Machine-learning estimates, not calculations

{"compound": "α-Al2O3", "space_group": "R-3c", "system": "W on Al's site next to interstitial K", "method": "estimated HSE06 hybrid DFT", "remark": "shallow levels aren't counted", "(2+/+) charge transition level above the VBM [eV]": 4.73}
{"compound": "4H-SiC", "space_group": "P63mc", "system": "B on Si's site next to Mg on Si's site", "method": "ML-predicted HSE06 hybrid DFT", "complex binding energy (> 0 is attractive) for (B_Si-Mg_Si)^{2-} from B_Si^{-} + Mg_Si^{-} [eV]": -0.02}
{"compound": "monoclinic hafnium oxide", "system": "defect pair of a substitutional Na impurity at the Hf site and an interstitial vanadium atom", "method": "surrogate HSE06 hybrid DFT", "complex binding energy (> 0 is attractive) for (Na_Hf-vanadium_i)^{3+} from Na_Hf^{0} + vanadium_i^{3+} [eV]": 0.83}
{"compound": "HfZrO4", "space_group": "Pc", "system": "Al on Zr's site next to Sr on Zr's site, an ordered alloy", "method": "estimated HSE06 hybrid DFT", "remark": "shallow levels aren't counted", "(-/3-) charge transition level above the VBM [eV]": 1.85}
{"compound": "cubic diamond (carbon)", "system": "defect pair of Be on a lattice site and an interstitial Li atom", "method": "surrogate HSE06 hybrid DFT", "complex binding energy (> 0 is attractive) for neutral defects [eV]": 6.39}
{"compound": "quartz (silica)", "space_group": "P3221", "system": "defect pair of a substitutional Zn impurity at the Si site and an interstitial H atom", "method": "ML-HSE06 hybrid DFT", "complex binding energy (> 0 is attractive) for (Zn_Si-H_i)^{+} from Zn_Si^{0} + H_i^{+} [eV]": 1.26}
{"compound": "HfSiO4", "space_group": "I41/amd", "system": "Co migration by the interstitial mechanism, zircon-type, charge +3", "method": "ML-estimated r2SCAN meta-GGA", "migration barrier [eV]": 0.84}
{"compound": "wurtzite gallium nitride", "system": "defect pair of an interstitial Be atom and an interstitial O atom", "method": "ML-predicted HSE06 hybrid DFT", "complex binding energy (> 0 is attractive) for (Be_i-O_i)^{0} from Be_i^{2+} + O_i^{2-} [eV]": 2.81}
{"compound": "m-zirconia", "system": "defect pair of a substitutional Cl impurity at the O site and a substitutional Hf impurity at the Zr site", "method": "ML-predicted HSE06 hybrid DFT", "complex binding energy (> 0 is attractive) for EF at midgap [eV]": 0}
{"compound": "zinc-blende gallium arsenide", "system": "S_i migration, +1 charge state", "method": "estimated r2SCAN meta-GGA", "migration barrier [eV]": 1}
{"compound": "silicon-I", "system": "defect pair of Ag on a lattice site and an interstitial Fe atom", "method": "estimated HSE06 hybrid DFT", "remark": "shallow levels aren't counted", "(0/-) charge transition level above the VBM [eV]": 0.71}
{"compound": "wurtzite AlN", "space_group": "P63mc", "system": "Si on N's site next to interstitial K", "method": "estimated HSE06 hybrid DFT", "complex binding energy (> 0 is attractive) for (Si_N-K_i)^{4+} from Si_N^{3+} + K_i^{+} [eV]": -0.63}
{"compound": "magnesium oxide", "space_group": "Fm-3m", "system": "defect pair of an interstitial C atom and an interstitial Na atom", "method": "ML-HSE06 hybrid DFT", "complex binding energy (> 0 is attractive) for EF at the CBM [eV]": 1.42}